Machine-learning estimates, not calculations

ML-estimated r²SCAN+rVV10 predicts that the TiC(100)/SrIn2O4(001) interface (remark: this method failed a lab check: work of separation) has a work of interfacial separation of 1.36 J m-2. ML-estimated r²SCAN+rVV10 predicts that Fm-3m ZrC(100) on Pm-3m SmRh(110) has a work of interfacial separation of 2.55 J m-2. ML-estimated r²SCAN+rVV10 gives the cubic CdS(110)/CaPtO3(110) interface a work of interfacial separation of 1.18 J m-2. ML-estimated r²SCAN+rVV10 predicts that the Re(10-10)/Ag3PSe4(010) interface (remark: this method failed a lab check: work of separation) has a work of interfacial separation of 2.24 J m-2. ML-estimated r²SCAN+rVV10 gives the Ga2Se3(010)/NaInS2(10-14) interface a work of interfacial separation of 0.53 J m-2. ML-estimated r²SCAN+rVV10 predicts that the DyH2(110)/Tm(10-10) interface has a work of interfacial separation of 1.79 J m-2. ML-estimated r²SCAN+rVV10 gives the Cu3VSe4(110)/GaAs(110) interface a work of interfacial separation of 0.79 J m-2. ML-estimated r²SCAN+rVV10 gives the Ni2B(101)/YScO3(100) interface (remark: this method failed a lab check: work of separation) a work of interfacial separation of 1.8 J m-2. ML-estimated r²SCAN+rVV10 gives the KSmS2(0001)/ZnV2O6(201) interface a work of interfacial separation of 0.4 J m-2. ML-estimated r²SCAN+rVV10 gives Au(111) on Zr-terminated orthorhombic perovskite-type SrZrO3(101) (remark: this method failed a lab check: a work of adhesion's change between two substrates) a work of separation (WoS) of 1 J m-2. ML-estimated r²SCAN+rVV10 gives R-3m MgB9N(0001) on P63/mmc MoSe2(0001) a work of interfacial separation of 0.47 J m-2. ML-estimated r²SCAN+rVV10 gives Fm-3m SnF3(100) on Fm-3m K2S(111) a work of interfacial separation of 0.45 J m-2. ML-estimated r²SCAN+rVV10 predicts that the TiSe(10-10)/ScSb(100) interface has a work of interfacial separation of 0.46 J m-2. ML-estimated r²SCAN+rVV10 predicts that the Sr4P2O(110)/PrNbO4(22-1) interface has a work of interfacial separation of 0.72 J m-2. ML-estimated r²SCAN+rVV10 gives Co(0001) on BaSO4(100) (baryte structure) (remark: this method failed a lab check: a work of adhesion's change between two substrates) a work of separation (WoS) of 0.52 J m-2. ML-estimated r²SCAN+rVV10 predicts that I4/mcm CuAl2(110) on Pm-3m LiTl(100) has a work of interfacial separation of 1.57 J m-2. ML-estimated r²SCAN+rVV10 predicts that I4/mmm Pt2Si(112) on C2/m TiO(201) has a work of interfacial separation of 2.86 J m-2. ML-estimated r²SCAN+rVV10 gives the Co2FeGa(100)/GaSb(100) interface (remark: this method failed a lab check: work of separation) a work of interfacial separation of 2.17 J m-2. ML-estimated r²SCAN+rVV10 gives the NdS2(100)/cubic GeTe(100) interface a work of interfacial separation of 0.96 J m-2. ML-estimated r²SCAN+rVV10 gives the NbIr3(100)/Cr2AlC(0001) interface a work of interfacial separation of 5.92 J m-2. ML-estimated r²SCAN+rVV10 predicts that the SiC(110) (F-43m)/YFeO3(100) interface has a work of interfacial separation of 3.51 J m-2. ML-estimated r²SCAN+rVV10 predicts that Al3Sc(111) on MnP-type PtSi(210) (remark: this method has passed no lab check, and failed one on pairs that react) has a work of separation (WoS) of 2.47 J m-2. ML-estimated r²SCAN+rVV10 predicts that Pm-3m HoRh(110) on Fd-3m Si(111) (remark: this method failed a lab check: work of separation) has a work of interfacial separation of 3.1 J m-2. ML-estimated r²SCAN+rVV10 predicts that the TbHg(110)/CuAl(10-1) interface has a work of interfacial separation of 2.27 J m-2.